Estimated by a model fitted to DFT

| crystal | method | remark | work of separation W_sep [J/m2] |
|---|---|---|---|
| I4/mcm Pt3Ge(112) on Fm-3m Co2FeAl(110) | estimated r2SCAN+rVV10 | - | 3.7 |
| P4/mmm FePd(001) on I-4 ZnGa2Te4(100) | estimated r2SCAN+rVV10 | this method failed a lab check: work of separation | 1.7 |
| tetragonal SrO2(001)/monoclinic ScNbO4(110) interface | estimated r2SCAN+rVV10 | - | 0.5 |
| P-43m Cu3NbS4(100) on R-3m RbLaO2(10-14) | estimated r2SCAN+rVV10 | - | 1.1 |
| cubic BaMoO3(100)/cubic ZnSe2(100) interface | estimated r2SCAN+rVV10 | this method failed a lab check: work of separation | 1.1 |
| trigonal Ni2In3(10-10)/cubic Au(111) interface | estimated r2SCAN+rVV10 | - | 2.3 |
| I4/mmm MoSi2(101) on I-42d ZnCN2(110) | estimated r2SCAN+rVV10 | this method failed a lab check: work of separation | 0.8 |
| hexagonal V2AlC(0001)/tetragonal LuPO4(110) interface | estimated r2SCAN+rVV10 | this method failed a lab check: work of separation | 1.7 |